β-Al0.25In0.5Ga1.25O3/β-Al0.75In0.25GaO3 on β-In0.25Ga1.75O3(001); an ML model of a dielectric-dependent hybrid with spin–orbit coupling (remark: this method failed a lab check); conduction band discontinuity ΔE_c (positive if higher in β-Al0.75In0.25GaO3): 0.55 eV
junction between SrZr0.25Sn0.75O3 and KTaO3 grown on BaHf0.25Sn0.75O3(001); an ML model of a dielectric-dependent hybrid with spin–orbit coupling (remark: this method failed a lab check); conduction band discontinuity ΔE_c (positive if higher in KTaO3): -1.08 eV
junction between KTaO3 and PbHf0.25Ti0.75O3 grown on SrSnO3(001); an ML model of a dielectric-dependent hybrid with spin–orbit coupling (remark: this method failed a lab check); conduction band discontinuity ΔE_c (positive if higher in PbHf0.25Ti0.75O3): -0.22 eV
junction between β-Al0.75In0.25GaO3 and β-(Al0.375Ga0.625)2O3 grown on β-Al0.5Ga1.5O3(010); an ML model of a dielectric-dependent hybrid with spin–orbit coupling (remark: this method failed a lab check); conduction band discontinuity ΔE_c (positive if higher in β-Al0.75Ga1.25O3): 0.30 eV